Values estimated by a neural network for materials that may not exist (not first-principles results).

Within ML-r2SCAN+rVV10, Mg$_3$Ge$_6$P$_8$Br$_6$Cl$_{10}$ (space group R-3m) is found to have a predicted band gap of 1.72 eV.
the (100) Cu$_2$GeTe$_3$ surface (space group Imm2) was studied in ML-r2SCAN+rVV10, where its work function equals 4.99 eV.
Within ML-r2SCAN+rVV10 with HSE06 band edges, Fm-3m NdS(100) on R-3m Ba3P2O8(0001) (remark: this method failed a lab check; 4f levels left out) is found to have an electron barrier of 1.85 eV.
YScCF$_2$ (space group P3m1) was studied in ML-r2SCAN meta-GGA, where its predicted band gap equals 1.51 eV.